Rough figures, taken from calculations and perturbed at random

approximate HSE06 run on bixbyite In2O3, W on the In site complexed with a vacant In site (remark: the host may rearrange around W_In–v_In(+3)) finished: transition level above valence band (+3/0) = 1.25 eV
approximate HSE06 run on alpha-Al2O3 (R-3c), Cl on O's site next to N on O's site finished: transition level above valence band (+1/0) = 2.14 eV